Surrogate-model predictions

LaH2(110) (Fm-3m) with an IrGe(001) (Pnma) overlayer / ML-estimated r2SCAN+rVV10 / interfacial work of separation 1.86 J/m2
F-43m AlP(110) on Cmcm Gd3NbO7(100) / ML-estimated r2SCAN+rVV10 / interfacial work of separation 1.46 J/m2